Estimates, from a fitted model

Table. ML-estimated elastic constant c44 [GPa].
ScRu6Si6: 110
Cu3Al2Ge3O12: 78
BaCsF3: 14
Sr10(PO4)6(OH)2: 40
LiHoPIO7: 41
Zn0.99Co0.01O2H2: 13
Fm-3m Ag0.92P0.08: 35
Sc3Si: 44
Ni0.0764Zn0.3056Fe2.608O4: 74
DyCo10Rh2: 90
Sm3HBr10: 12
TlHoS2: 29
P4/mmm Ti0.738Nb0.082Ta0.1Al1.08: 100
I4/mmm In0.95Cd0.05: 7.0
P4_2/mnm FeH2: 67
Pt2MoS6: 22
I4_1/amd NdAs0.97S0.03O4: 53
R-3m Cu0.8Ni0.2DyO2.012: 21
Mo0.96Re0.04: 110
Pt0.76Rh0.24: 100
Fm-3m Cd2Ge: 26
CoCuV: 100
TiCo0.45Ni0.55O3: 72
Ir54As23Al23: 77
Li0.1Ag0.9I: 6.3
SrTlF3: 16
PAg: 22
Pm-3m Ti0.9Ni1.1: 45
Co1.8Sn0.99Sb0.01: 73
Zr0.25Mo0.75Br3.1: 6.7
P4_2/mnm CuH2: 31
Fe0.9Ni0.1: 110